Values estimated by a neural network for real and hypothetical materials

Q: What does ML-r2SCAN+rVV10 give for a neutral vacancy on the tellurium sublattice in ordered Mg₀.₅Cd₀.₅Te (Pmc2₁) (tellurium-rich environment)?
A: The defect formation energy is 3.07 eV.

Q: What does ML-r2SCAN meta-GGA give for a neutral vacancy on the rhodium sublattice in AlRh₂Y (Fm-3m) (rhodium-rich environment)?
A: The defect formation energy is 1.48 eV.

Q: What does ML-r2SCAN+U give for a neutral vacancy on the oxygen sublattice in As₂CoO₁₀Ti₂ (P2₁/c) (oxygen-rich environment)?
A: The defect formation energy is 2.57 eV.

Q: What does ML-r2SCAN+rVV10 give for a neutral Te vacancy in Li4ThBi2Te (P31) (Te-rich)?
A: The defect formation energy is 4.32 eV.

Q: What does ML-r2SCAN+rVV10 give for a neutral vacancy on the chlorine sublattice in BrCl₁₂FeTe₂Y₇ (P-1) (chlorine-rich environment)?
A: The defect formation energy is 4.55 eV.

Q: What does ML-r2SCAN meta-GGA give for a neutral N vacancy in Y3Ti4Cr3N7 (I4/mmm) (N-rich)?
A: The defect formation energy is 3.13 eV.

Q: What does ML-GGA-PBEsol give for a neutral vacancy on the oxygen sublattice in AsO₃₃Ta₁₂ (C2) (oxygen-rich environment)?
A: The defect formation energy is -0.06 eV.

Q: What does ML-r2SCAN meta-GGA give for a neutral O vacancy in Bi2Al4O9 (Pbam) (O-rich)?
A: The defect formation energy is 4.82 eV.